| crystal | method | remark | result |
|---|---|---|---|
| amorphous Sb77Al23 oxynitride with 13% N | ML-r²SCAN | a learned potential made the glass | estimated gap with tail states 2.36 eV |
| aluminum silicon magnesium oxide glass (Si/(Al+Si+Mg) = 0.33, Mg/(Al+Si+Mg) = 0.06) | ML-r²SCAN | a learned potential made the glass | estimated gap with tail states 4.33 eV |
| aluminum lanthanum yttrium silicon oxide glass (La/(Al+La+Y+Si) = 0.21, Y/(Al+La+Y+Si) = 0.09, Si/(Al+La+Y+Si) = 0.08) | ML-r²SCAN | a learned potential made the glass | estimated gap with tail states 4.23 eV |
| amorphous Si60Al33Ti7 oxide | ML-HSE | a learned potential made the glass | estimated gap with tail states 4.64 eV |
| Se-Si-Ge glass (21 at.% Si and 18 at.% Ge, balance Se) | ML-r2SCAN+D3 | a learned potential made the glass | estimated gap without tail states 1.99 eV |
| amorphous Si48Ta35Al17 oxynitride with 21% N | ML-HSE | a learned potential made the glass | estimated gap with tail states 3.67 eV |
| aluminum tellurium strontium oxide glass (Te/(Al+Te+Sr) = 0.34, Sr/(Al+Te+Sr) = 0.29) | ML-r²SCAN | a learned potential made the glass | estimated gap with tail states 3.11 eV |
| amorphous Ga33Te32Se35 | ML-HSE | a learned potential made the glass | estimated gap without tail states 1.85 eV |
| Sb-Si-As glass (10 at.% Si and 7 at.% As, balance Sb) | ML-r2SCAN+D3 | a learned potential made the glass | estimated gap without tail states 1.10 eV |
| silicon scandium oxide glass (Sc/(Si+Sc) = 0.4) | ML-r²SCAN | a learned potential made the glass | estimated gap with tail states 4.31 eV |
| aluminum lanthanum silicon oxide glass (La/(Al+La+Si) = 0.39, Si/(Al+La+Si) = 0.21) | ML-HSE | a learned potential made the glass | estimated gap with tail states 5.46 eV |
| amorphous Al42Si41Mg17 oxide | ML-r²SCAN | a learned potential made the glass | estimated gap with tail states 4.31 eV |
| amorphous Si69Mg31 oxynitride with 21% N | ML-r²SCAN | a learned potential made the glass | estimated gap with tail states 3.58 eV |
| S-Te-As-Ge glass (24 at.% Te, 11 at.% As and 9 at.% Ge, balance S) | ML-r2SCAN+D3 | a learned potential made the glass | estimated gap without tail states 1.55 eV |
| S-Si-Se glass (19 at.% Si and 18 at.% Se, balance S) | ML-HSE | a learned potential made the glass | estimated gap without tail states 3.15 eV |
| S-Sb-Ge glass (36 at.% Sb and 10 at.% Ge, balance S) | ML-r2SCAN+D3 | a learned potential made the glass | estimated gap without tail states 1.72 eV |